Machine-learning estimates, not calculations

With surrogate r2SCAN+rVV10, we obtain for a film of Pb(001) on CaF$_{2}$(111) (remark: this method failed a lab check: a work of adhesion's change between two substrates) a work of separation of 0.27 J/m².
Calculations on a film of tetragonal Mo$_{5}$Si$_{3}$(100) on hexagonal Be(10$\bar{1}$0) with surrogate r2SCAN+rVV10 yield a work of separation of 4.05 J/m².